Values estimated by a neural network for possibly hypothetical materials (not first-principles results):

Formula, Space group, Theory, Mean electron mass [electron masses]
BaCa2F8Hg, "Pmmm, #47", ML-r²SCAN, 0.77
Ag4Cl20Cu2K3Re, "P1, #1", ML-r2SCAN+rVV10, 3.4
C14H15ClO2, "P2_1, #4", ML-r2SCAN+rVV10, 7.0
Ba5Na2F12, C2/m, ML-r²SCAN, 0.59
Br6KNaNp, "P-31c, #163", ML-r2SCAN+rVV10, 39
ordered SnGeSe1.5S1.5, "P2_1/c, #14", ML-r²SCAN, 0.78
Br4Cs2O2Se, "Cc, #9", ML-r2SCAN+rVV10, 0.91
Ca2Fe2O6Sr, "I4/mmm, #139", ML-r2SCAN+U, 2.31
Nd2TeS2, P-3m1, ML-r²SCAN, 0.60
Pd3Rb2Se4, "P2_1, #4", ML-r2SCAN+rVV10, 1.09
Cd3F33K2Ta5, "R3m, #160", ML-r²SCAN, 10.5
AuF12Sb2, "P-1, #2", ML-r2SCAN+rVV10, 27.2
F3O4SSb, "P2_13, #198", ML-r2SCAN+rVV10, 0.78
CaFe2Sb2(NO4)6, R-3, ML-r2SCAN+U, 28
Hg3TeO6, R-3, ML-r²SCAN, 0.256
Li12UN6, R-3, ML-r²SCAN, 6.3
MgSb2O6 (magnesium antimonate), "P-31m, #162", ML-r²SCAN, 0.34
F26H6K2Ta3Tl3, "C2/m, #12", ML-r²SCAN, 19.6
B2BaCr2O11, "C2/c, #15", ML-r2SCAN+U, 14.0
Rh2SeSBr2, Cm, ML-r2SCAN+rVV10, 0.52
F4MgTl2, "I4/mmm, #139", ML-r²SCAN, 0.49
Cu2Li2S4Ti, "I-42m, #121", ML-r2SCAN+rVV10, 1.68
ClNdSe, "P4/nmm, #129", ML-r2SCAN+rVV10, 0.39
CoCl2·4H2O, P21/c, ML-r2SCAN+U, 43
ordered CaAl1.2In0.8SiO6, "P1, #1", ML-r²SCAN, 0.48
Cl9Fe4Ga3Mg2O35, "P2_1, #4", ML-r²SCAN, 40
CN3Ta, "P4_2/m, #84", ML-r2SCAN+rVV10, 0.66
CoMn5O12, "C2/m, #12", ML-r2SCAN+U, 2.14
As4CdIn4S, "R3m, #160", ML-r²SCAN, 0.050
ordered CuIn0.5Ga0.5SeSb, "P-1, #2", "ML-r2SCAN, over all directions", 0.121
Ba8CaU2O23, P21, ML-r²SCAN, 41
As2Ca2Mg, "Cmc2_1, #36", ML-r2SCAN+rVV10, 0.41